Calculated results with some random noise added

Formula & Space group & Case & Theory & Remark & Result \\
\hline
4H-SiC & - & Ge_Si-O_C complex & approximate HSE06 & - & position of the +2/+1 level above the VBM 2.02 eV \\
m-HfO2 & - & complex of interstitial O and interstitial O & approximate HSE06 & - & defect-pair binding energy for O_i(0) + O_i(+1) → O_i–O_i(+1) -0.21 eV \\
Al2O3 & R-3c & Zr migration by the vacancy mechanism, corundum, on Al's site, paired with a vacancy of Al, charge -2 & approximate r2SCAN & - & long-range migration barrier (in all three dimensions) 2.35 eV \\
hexagonal La2O3 & P-3m1 & single Y atom replacing La adjacent to a single N atom replacing O & approximate HSE06 & the host may rearrange around N_O–Y_La(+5); N_O–Y_La(+5) may not be converged; the host may rearrange around N_O(+5); N_O(+5) may not be converged & association energy for N_O(+5) + Y_La(0) → N_O–Y_La(+5) 0.38 eV \\
bulk 2H-MoS2 & - & Ta on Mo's site next to a vacancy of Mo & approximate HSE06 & - & thermodynamic charge transition level (0/-1) from the valence band 0.55 eV \\
2H-AlN & - & nearest-neighbor pair of a Zn_Al substitution and Mg replacing an Al atom & approximate HSE06 & - & thermodynamic charge transition level (-1/-2) from the valence band 2.25 eV \\
wurtzite GaN & P63mc & Ca_Ga substitutional defect directly beside the N monovacancy & approximate HSE06 & - & ε(+2/+1) referenced to the valence band edge 1.12 eV \\
Au & Fm-3m & Sn on the Au site paired with a Au vacancy, fcc & approximate r2SCAN & - & migration barrier (in all three dimensions) 1.09 eV \\